crystal; space group; system; functional; result
orthorhombic La2AuZn intermetallic; Pmma; -; ML-DFT (r2SCAN); plasma frequency 3.9 eV
orthorhombic CsCuNpS3 (cesium copper neptunium sulfide); Cmcm; neutral S vacancy (VS), sulfur chemical potential at its upper limit; ML-r²SCAN+rVV10; formation energy 3.7 eV